Surrogate-model predictions

Task: estimate the estimated HSE06 result for As on Zr's site next to Ge on Zr's site in monoclinic ZrO2 (space group P21/c) (remark: shallow levels aren't counted).
Answer: transition level (-/+) above E_v 3.21 eV